Task: estimate the ML-r2SCAN shifted to the HSE06 gap + spin-orbit coupling result for CsYCdS3 (#63).
Answer: 589 nm birefringence 0.131

Q: What does ML-r2SCAN give for VZn4Ga8 (#148)?
A: The ρ is 6.57 g/cm³.

Q: What does ML-r2SCAN+U+rVV10 give for CrMn2O6 (#162)?
A: The estimated direct band gap is 0.54 eV.

Task: estimate the ML-r2SCAN+U result for K3Tl3NiF8 (R-3m).
Answer: total magnon bandwidth W_mag 0.65 meV

Q: What does ML-r2SCAN+rVV10 give for CaY2Se2Te2 (#10)?
A: The dE_g/dP is -71 meV/GPa.

Task: estimate the ML-r2SCAN result for HfPd7 (#225).
Answer: ε2 at 3 eV excluding the intraband (Drude) term 14.5

Q: What does ML-r2SCAN + spin-orbit coupling give for CsCeAuSe3 (Cmcm)?
A: The r²SCAN energy gap with spin-orbit interaction is 0.54 eV.

Q: What does ML-r2SCAN+rVV10 and r2SCAN give for K2NpPuSe4 (#10)?
A: The stabilisation energy of the electron polaron is 61 meV.

Q: What does ML-HSE06 give for C6Tl14N4O6Mg (#2)?
A: The estimated direct band gap is 1.45 eV.

Task: estimate the ML-r2SCAN result for YMgZn3GaCu6 (#47).
Answer: normalized volume derivative of the magnetic moment, (V/M)(dM/dV) 0.38

Task: estimate the ML-r2SCAN shifted to the HSE06 gap result for ZrOF2 (#4).
Answer: energy at which direct absorption first reaches 10 per micrometre 6.74 eV

Task: estimate the ML-r2SCAN result for NbMnCu (#74).
Answer: ε2 at 1 eV excluding the intraband (Drude) term 48.8